Estimates for ideal, clean interfaces

P-31c Ti₃O(0001)/P4₂/mnm tantalum dioxide (100)
functional: estimated r²SCAN+rVV10
interfacial work of separation: 4.45 J/m^2

In(101) on Mo2N(101) (anti-anatase structure)
functional: estimated r²SCAN+rVV10
remark: this method has passed no lab check, and failed one on pairs that react
interfacial work of separation: 2.19 J/m^2

Pm-3m ScAl3(100) on P4mm PbTiO3(100)
functional: estimated r²SCAN+rVV10
remark: this method failed a lab check: work of separation
interfacial work of separation: 2.13 J/m^2

Im-3m potassium(111)/P6₃/mmc V₂GaC(0001)
functional: estimated r²SCAN+rVV10
interfacial work of separation: 1.1 J/m^2

Fm-3m copper(100)/P4₂/mnm tantalum dioxide (101)
functional: estimated r²SCAN+rVV10
interfacial work of separation: 2 J/m^2

Cmcm LaRh(010) on P-3m1 MgBr2(0001)
functional: estimated r²SCAN+rVV10
remark: this method failed a lab check: work of separation
interfacial work of separation: 0.34 J/m^2

R-3m PtTe(0001)/P2₁/m Zn₃Mo₂O₉(001)
functional: estimated r²SCAN+rVV10
remark: this method failed a lab check: work of separation
interfacial work of separation: 0.3 J/m^2

P4/mmm FePt(100) on Pbca PdS2(001)
functional: estimated r²SCAN+rVV10
remark: this method failed a lab check: work of separation
interfacial work of separation: 1.79 J/m^2